# ML estimates for possibly hypothetical materials (not first-principles results)

Within ML-r2SCAN+rVV10, amorphous Ge43Nb42Si15 oxide (remark: a learned potential made the glass) is found to have a modulus of elasticity of 54 GPa.
Within ML-r2SCAN+rVV10, Al–Nb–Ta–O glass (14.8 at.% Al, 12.8 at.% Nb, 5.2 at.% Ta and 67.2 at.% O) (remark: a learned potential made the glass) is found to have a modulus of elasticity of 98 GPa.
Within ML-r2SCAN+rVV10, Si–Ta–Ba–O glass (19.2 at.% Si, 9.1 at.% Ta, 5.4 at.% Ba and 66.4 at.% O) (remark: a learned potential made the glass) is found to have a modulus of elasticity of 62 GPa.
Within ML-r2SCAN+rVV10, SiB0.051N0.231 glass (mass density 2.474 g cm⁻³) (remark: a learned potential made the glass) is found to have a modulus of elasticity of 135 GPa.
Within ML-r2SCAN+rVV10, Ge–Al–O–N glass (23.5 at.% Ge, 17.7 at.% Al, 29.4 at.% O and 29.4 at.% N) (remark: a learned potential made the glass) is found to have a modulus of elasticity of 143 GPa.
Si–Hf–Ge–O glass (27.3 at.% Si, 3.7 at.% Hf, 2.3 at.% Ge and 66.7 at.% O) was studied in ML-r2SCAN+rVV10 (remark: a learned potential made the glass), where its modulus of elasticity equals 67 GPa.
Within ML-r2SCAN+rVV10, B–Si–P–O glass (16.8 at.% B, 10.8 at.% Si, 7.3 at.% P and 65.1 at.% O) (remark: a learned potential made the glass) is found to have a modulus of elasticity of 43 GPa.
Zr–Sr–Al–O glass (27.8 at.% Zr, 5.7 at.% Sr, 2.1 at.% Al and 64.4 at.% O) was studied in ML-r2SCAN+rVV10 (remark: a learned potential made the glass), where its modulus of elasticity equals 119 GPa.
Within ML-r2SCAN+rVV10, Ta–Ti–Ge–O glass (18.5 at.% Ta, 6.4 at.% Ti, 5.4 at.% Ge and 69.7 at.% O) (remark: a learned potential made the glass) is found to have a modulus of elasticity of 89 GPa.
Within ML-r2SCAN+rVV10, In–Al–Zn–O glass (24.7 at.% In, 10.3 at.% Al, 6.2 at.% Zn and 58.8 at.% O) (remark: a learned potential made the glass) is found to have a modulus of elasticity of 111 GPa.
Within ML-r2SCAN+rVV10, SiTeSe glass (atomic ratio Si:Te:Se = 50:23:27) (remark: a learned potential made the glass) is found to have a modulus of elasticity of 30 GPa.
Within ML-r2SCAN+rVV10, amorphous Te56In29Se15 (remark: a learned potential made the glass) is found to have a modulus of elasticity of 25 GPa.
Si–Te–O–N glass (33.5 at.% Si, 3.3 at.% Te, 42.3 at.% O and 20.9 at.% N) was studied in ML-r2SCAN+rVV10 (remark: a learned potential made the glass), where its modulus of elasticity equals 112 GPa.
Within ML-r2SCAN+rVV10, amorphous Al40Hf36Zr24 oxynitride with 5% N (remark: a learned potential made the glass) is found to have a modulus of elasticity of 150 GPa.
Within ML-r2SCAN+rVV10, amorphous Hf52Zr20Al19La9 oxide (remark: a learned potential made the glass) is found to have a modulus of elasticity of 138 GPa.
Within ML-r2SCAN+rVV10, amorphous Ti74Pb17Bi9 oxide (remark: a learned potential made the glass) is found to have a modulus of elasticity of 88 GPa.